Learned estimates of DFT results for possibly hypothetical materials (not first-principles results).

orthorhombic Sr3GeO(100) on trigonal SiO2(01-11), fit 2
functional: ML-r2SCAN+rVV10 with HSE06 band edges
valence band step from SiO2 to Sr3GeO: 6.2 eV

a-TeO2-Li2O-Bi2O3 (26.8 mol% Li2O and 14.1 mol% Bi2O3, balance TeO2)
functional: ML-r2SCAN+rVV10
remark: a learned potential made the glass
E: 46 GPa